About these data: all values are estimated by a machine-learned model of the named method and are neither calculated nor measured. Some random noise has been added.

The table lists the surrogate HSE06 sequential binding energy (energy with which the preformed neutral cluster holds one further neutral interstitial) for germanium containing interstitial Mo attached to the dopant-decorated vacancy AsV as 3.2 eV.
Density functional theory with surrogate HSE06 puts the neutral-pair binding energy for one S atom in an interstitial position and Te occupying one Ge site side by side in Ge (Fd-3m) at about 0.73 eV.
Going by surrogate HSE06, the complex binding energy (sum of the two neutral formation energies minus that of the neutral pair) for Nb at an interstitial site paired with the Sr_Ge substitutional defect at nearest-neighbour distance in SiGe should be 2.7 eV.
For the complex formed when Hf at an interstitial site joins a dopant-vacancy complex of composition Sb4V in germanium, surrogate HSE06 gives the trap binding energy (last interstitial only, all species neutral, positive if trapped) as about 1.09 eV.
The entry for the Nb interstitial paired with the Na interstitial at nearest-neighbour distance in SiGe, ordered as zinc blende (the real alloy is random) (remark: all defects neutral) records the surrogate HSE06 defect-defect binding energy as 0.4 eV.
In the surrogate HSE06 description of the first-neighbour pair formed by Bi occupying one Ge site and substitutional Re on the Ge site in Ge (Fd-3m), the binding energy (neutral pair relative to its separate neutral parts, positive if bound) is 0.9 eV.
The surrogate HSE06 functional places the pair stabilization energy (energy saved by combining two neutral defects into a neutral complex) for the nearest-neighbour configuration of Sc substituting for Si and the Re-on-Si substitution in Si (Fd-3m) at about 2.4 eV.
System: the nearest-neighbour configuration of a substitutional Mn atom and substitutional Ge on the Si site in silicon; functional: surrogate HSE06; neutral-pair binding energy: 0.41 eV.
In the case of an interstitial Ta atom held at a vacancy with three Bi on neighbouring lattice sites in Si, the attachment energy (one extra neutral interstitial joining a neutral cluster, positive if bound) from surrogate HSE06 is 1.7 eV.
The binding energy that surrogate HSE06 assigns to a pair of adjacent defects in germanium comprising interstitial Zr and In on a host lattice site (remark: all defects neutral) is 1.5 eV.
Surrogate HSE06 puts the binding energy (separated minus paired, all defects neutral) for an extra Ru atom between lattice sites immediately neighbouring Bi substituting for Si in Si (Fd-3m) at 0.0 eV.
